Estimated by a model fitted to DFT

Q: What does ML-estimated r2SCAN+rVV10 give for the DyH2(110)/Na2PtO2(010) interface (remark: this method failed a lab check: work of separation)?
A: The work of separation is 1.12 J/m2.

Q: What does ML-estimated r2SCAN+rVV10 give for the Co2FeGa(100)/Si3Ge(110) [diamond structure (100)] interface (remark: this method failed a lab check: work of separation)?
A: The work of separation is 3.39 J/m2.

Q: What does ML-estimated r2SCAN+rVV10 give for Fd-3m ZrW2(100) on F-43m GaSb(100) (remark: this method failed a lab check: work of separation)?
A: The work of separation is 3.23 J/m2.

Task: estimate the ML-estimated r2SCAN+rVV10 result for the Cs2S3(110)/LiRhO2(0001) interface.
Answer: work of separation 0.57 J/m2

Q: What does ML-estimated r2SCAN+rVV10 give for the InSe(0001) (P-6m2)/La2O2Te(101) interface?
A: The work of separation is 0.37 J/m2.

Q: What does ML-estimated r2SCAN+rVV10 give for the Ti2O(10-10)/Nb3B2(100) interface?
A: The work of separation is 4.9 J/m2.

Task: estimate the ML-estimated r2SCAN+rVV10 result for the TaO2(110)/La2BiO2(103) interface.
Answer: work of separation 1.41 J/m2

Task: estimate the ML-estimated r2SCAN+rVV10 result for the NbP(001)/PtIn2(110) interface.
Answer: work of separation 3.2 J/m2

Task: estimate the ML-estimated r2SCAN+rVV10 result for the MoC(10-10)/CeO2(111) interface (remark: this method failed a lab check: work of separation).
Answer: work of separation 1.48 J/m2

Q: What does ML-estimated r2SCAN+rVV10 give for the Sb(0001)/trigonal La2O3(01-11) interface (remark: this method failed a lab check: work of separation)?
A: The work of separation is 0.41 J/m2.

Task: estimate the ML-estimated r2SCAN+rVV10 result for Cmc21 K2S3(110) on R-3m GeSb2Te4(0001).
Answer: work of separation 0.24 J/m2

Task: estimate the ML-estimated r2SCAN+rVV10 result for the MnIr(110)/cubic BN(110) interface (remark: this method failed a lab check: work of separation).
Answer: work of separation 2.55 J/m2

Task: estimate the ML-estimated r2SCAN+rVV10 result for I4/m Hf5Te4(110) on Fm-3m ThSe(100).
Answer: work of separation 0.85 J/m2

Task: estimate the ML-estimated r2SCAN+rVV10 result for the PbS(100)/ZnRh2O4(100) interface.
Answer: work of separation 1.42 J/m2

Task: estimate the ML-estimated r2SCAN+rVV10 result for the Ir2Si(001)/Ru(10-10) interface.
Answer: work of separation 4.47 J/m2

Task: estimate the ML-estimated r2SCAN+rVV10 result for the NdSb(100)/LuRh2(100) interface.
Answer: work of separation 2.28 J/m2

Task: estimate the ML-estimated r2SCAN+rVV10 result for the SrRuO3(100)/Ta3AlC2(0001) interface.
Answer: work of separation 3.48 J/m2

Task: estimate the ML-estimated r2SCAN+rVV10 result for Pnma Sr2Si(100) on P63mc GaN(10-10).
Answer: work of separation 1.59 J/m2

Q: What does ML-estimated r2SCAN+rVV10 give for the FeNi(100)/B6O(01-12) interface (remark: this method failed a lab check: work of separation)?
A: The work of separation is 3.46 J/m2.

Q: What does ML-estimated r2SCAN+rVV10 give for the TiB2(0001)/FeB(001) interface?
A: The work of separation is 5.64 J/m2.

Q: What does ML-estimated r2SCAN+rVV10 give for the Ni3P(110)/PtSn(10-11) interface?
A: The work of separation is 2.52 J/m2.

Q: What does ML-estimated r2SCAN+rVV10 give for the InF3(0001)/CeO2(111) interface?
A: The work of separation is 0.79 J/m2.

Task: estimate the ML-estimated r2SCAN+rVV10 result for the PtAl(100)/CrB4(101) interface.
Answer: work of separation 2.71 J/m2

Task: estimate the ML-estimated r2SCAN+rVV10 result for P4/mmm TaRu(101) on Pmn21 Te2SO7(010) (remark: this method failed a lab check: work of separation).
Answer: work of separation 0.92 J/m2

Task: estimate the ML-estimated r2SCAN+rVV10 result for the hexagonal MoS2(0001)/RbO(001) interface.
Answer: work of separation 0.33 J/m2

Task: estimate the ML-estimated r2SCAN+rVV10 result for the rhombohedral CuAlO2(01-12)/Ga2Te5(121) interface.
Answer: work of separation 0.54 J/m2

Q: What does ML-estimated r2SCAN+rVV10 give for the YCo5(10-10)/ZnAl2S4(100) interface (remark: this method failed a lab check: work of separation)?
A: The work of separation is 1.89 J/m2.

Task: estimate the ML-estimated r2SCAN+rVV10 result for HfSi2(101) covered by Ca(001) (remark: this method has passed no lab check, and failed one on pairs that react).
Answer: work of separation 1.85 J/m2

Task: estimate the ML-estimated r2SCAN+rVV10 result for P6/mmm ThIr5(0001) on P42/mnm RuO2(101).
Answer: work of separation 3.46 J/m2

Task: estimate the ML-estimated r2SCAN+rVV10 result for the Na(110)/V3Sb(100) interface.
Answer: work of separation 1.18 J/m2

Q: What does ML-estimated r2SCAN+rVV10 give for the VN(100)/α-W(110) interface?
A: The work of separation is 3 J/m2.

Task: estimate the ML-estimated r2SCAN+rVV10 result for TiN(110) covered by Sc(0001) (remark: this method has passed no lab check, and failed one on pairs that react).
Answer: work of separation 4.05 J/m2